ML estimates for possibly hypothetical materials

ML-r²SCAN run on La3Pd8Sb4 (R3m) finished: lowest principal unscreened plasma frequency = 1.60 eV
ML-r²SCAN run on Mg2PtAl3 (Cm) finished: lowest principal unscreened plasma frequency = 4.56 eV
ML-r²SCAN run on ErPtIn (P-62m) finished: lowest principal unscreened plasma frequency = 3.23 eV
ML-r²SCAN run on Mg2Ni2Si (Fdd2) finished: lowest principal unscreened plasma frequency = 2.63 eV
ML-r²SCAN run on YRhSn (P-62m) finished: lowest principal unscreened plasma frequency = 2.81 eV
ML-r²SCAN run on Y2Zn15Al2 (R-3m) finished: lowest principal unscreened plasma frequency = 4.15 eV
ML-r²SCAN run on AgY5Pt6 (Immm) finished: lowest principal unscreened plasma frequency = 4.51 eV
ML-r²SCAN run on Sc9Ga15Ge2Mo3Pt (Amm2) finished: lowest principal unscreened plasma frequency = 1.61 eV
ML-r²SCAN run on Ba2Pd4ZnSb3 (P-4m2) finished: lowest principal unscreened plasma frequency = 2.88 eV
ML-r²SCAN run on In3GaCuAg4 (C2/m) finished: lowest principal unscreened plasma frequency = 6.18 eV
ML-r²SCAN run on Hf3MoB4 (Pm) finished: lowest principal unscreened plasma frequency = 2.61 eV
ML-r²SCAN run on Ca4Sc2AgB2Ir7 (P4/mbm) finished: lowest principal unscreened plasma frequency = 3.09 eV
ML-r²SCAN run on MoTaIr2 (I-4m2) finished: lowest principal unscreened plasma frequency = 6.22 eV
ML-r²SCAN run on NpMo2Ge2C (P4/mmm) finished: lowest principal unscreened plasma frequency = 2.61 eV
ML-r²SCAN run on CsPt2Ge2 (Cmcm) finished: lowest principal unscreened plasma frequency = 1.06 eV
ML-r²SCAN run on Sc2Pd9Sn (P4/mmm) finished: lowest principal unscreened plasma frequency = 3.10 eV